Estimates, from a fitted model

For each compound: ML-estimated c lattice parameter [ångströms]; ML-estimated Debye θ [kelvin]; ML-estimated Young modulus [gigapascals]; ML-estimated thermal conductivity k [W/(m K)]
trigonal AlEuKF6 [No. 163] = 8.03, 325, 61, 1.93
tetragonal YFe6.33Al5.67 [No. 139] = 6.94, 496, 198, 10.5
tetragonal MnN0.3B0.7 [No. 141] = 6.62, 711, 350, 18.1
tetragonal La2I3N [No. 88] = 12.61, 146, 35.3, 1.16
trigonal CdCuTbAs2 [No. 164] = 6.76, 257, 93, 2.05
hexagonal Tm2Ca [No. 194] = 9.17, 177, 40.6, 20.6
Ni2AsTe2 [P63/mmc] = 14.64, 210, 65, 16.4
tetragonal CaO2 [No. 140] = 6.36, 549, 138, 5.2
tetragonal Bi3CeAs [No. 129] = 11.54, 146, 57, 3.03
tetragonal CdHI [No. 129] = 8.69, 125, 18.6, 1.09
rhombohedral PdCdSr3O6 [No. 167] = 11.72, 383, 147, 1.57
hexagonal Bi3Ti5 [No. 193] = 5.82, 200, 93, 2.65
Ta2W2O11 [R-3m] = 13.97, 267, 80, 3.93
tetragonal Hf2Pr2S2O5 [No. 139] = 18.15, 373, 172, 3.50
hexagonal Ga2Al3Eu [No. 191] = 7.43, 330, 98, 12.6
hexagonal NiGaV [No. 194] = 5.36, 388, 183, 6.5
rhombohedral Rb2Ge3OF12 [No. 166] = 12.39, 251, 37.8, 1.40
FOSm [P4/nmm] = 9.38, 392, 163, 4.51
tetragonal NbPrO4 [No. 141] = 8.51, 370, 121, 3.43
tetragonal ZnEuSeF [No. 129] = 9.89, 247, 74, 1.98
Cs0.9325Tl0.0595Lu1.096Au0.03O2 [R-3m] = 25.10, 265, 106, 1.52
hexagonal Si1.76Y5Pb1.24 [No. 193] = 6.46, 294, 125, 1.89
trigonal Nb2Cl0.81O0.19 [No. 162] = 7.16, 280, 126, 3.91
hexagonal Rb2Si3GeO9 [No. 176] = 9.68, 523, 132, 2.44
tetragonal TlCa4RbN4 [No. 88] = 9.23, 329, 92, 2.46
hexagonal Sr2P0.3Mg0.7Al3 [No. 194] = 13.99, 332, 69, 7.0
rhombohedral Mn13Ag2 [No. 166] = 7.07, 355, 147, 11.2
tetragonal Ga4Rh2Er [No. 139] = 6.29, 317, 152, 15.7
trigonal K7P10I [No. 162] = 8.54, 237, 28.3, 0.98
HoVSi [P4/nmm] = 8.66, 333, 141, 7.2
AgSr4ClO4 [P4/n] = 7.18, 304, 85, 1.58
tetragonal Co2NaS2 [No. 139] = 11.70, 303, 69, 4.03